Calculated results with some random noise added

- m-HfO2, V_O defect in the first coordination shell of a single H interstitial: approximate HSE06 (remark: the atom fills the vacancy) binding energy with pair and constituents neutral 2.49 eV